A fitted model's guesses (not calculations).

At the ML-r²SCAN level, amorphous Al2O3 with a GaBi overlayer (remark: a learned potential made the glass) shows a unrelaxed work of separation of 0.37 J/m².